Estimated by a model fitted to DFT

A defect pair of O in an interstitial position and vanadium in an interstitial position in diamond cubic Si (Fd-3m, #227) was studied in ML-HSE06, where its E_bind (positive means attraction) for neutral defects equals 0.66 eV.

Interstitial Fe next to interstitial Na in ZrSiO4 (I41/amd) was studied in ML-estimated HSE06, where its E_bind (positive means attraction) for Fe_i^{2+} + Na_i^{+} ⇌ (Fe_i–Na_i)^{3+} equals -0.54 eV.

Within ML-predicted HSE06, a defect pair of a P-on-O substitution and the O vacancy in α-Al2O3 (R-3c, #167) is found to have an E_bind (positive means attraction) for P_O^{+} + V_O^{2+} ⇌ (P_O–V_O)^{3+} of 0.6 eV.

Within ML-HSE06, a defect pair of a Ba-on-Hf substitution and a La-on-Hf substitution in monoclinic ordered Hf0.5Zr0.5O2 (Pc, #7) (compositionally ordered alloy) is found to have an E_bind (positive means attraction) for neutral defects of 0.33 eV.

Within estimated HSE06, O on C's site next to vanadium (V, which isn't a vacancy) on C's site in C (Fd-3m) is found to have an E_bind (positive means attraction) for EF at midgap of 4.06 eV.

Within surrogate HSE06, a defect pair of an Y-on-Hf substitution and an O interstitial in m-HfO2 is found to have an E_bind (positive means attraction) for EF at midgap of -0.07 eV.

N on C's site next to Ta on C's site in 3C-SiC (F-43m) was studied in ML-predicted HSE06, where its E_bind (positive means attraction) for N_C^{+} + Ta_C^{+} + 2 e⁻ ⇌ (N_C–Ta_C)^{0} equals 0.12 eV.

B on Ce's site next to P on Ce's site in ceria (CeO2) (Fm-3m) was studied in surrogate HSE06, where its E_bind (positive means attraction) for B_Ce^{-} + P_Ce^{+} ⇌ (B_Ce–P_Ce)^{0} equals 0.88 eV.

A defect pair of a Li-on-Zr substitution and a Ti-on-Zr substitution in m-ZrO2 was studied in surrogate HSE06, where its E_bind (positive means attraction) for EF at midgap equals 0.38 eV.

Within ML-HSE06, a defect pair of a Na-on-Si substitution and a S-on-N substitution in β-Si3N4 (P63/m, #176) is found to have an E_bind (positive means attraction) for Na_Si^{2-} + S_N^{+} ⇌ (Na_Si–S_N)^{-} of 2.35 eV.

A defect pair of an Al-on-Si substitution and a Te-on-O substitution in α-quartz SiO2 was studied in estimated HSE06, where its E_bind (positive means attraction) for Al_Si^{-} + Te_O^{0} ⇌ (Al_Si–Te_O)^{-} equals 0.33 eV.

Y on Zn's site next to interstitial O in zinc-blende ZnSe (F-43m) was studied in ML-predicted HSE06, where its E_bind (positive means attraction) for Y_Zn^{+} + O_i^{0} ⇌ (Y_Zn–O_i)^{+} equals 0.33 eV.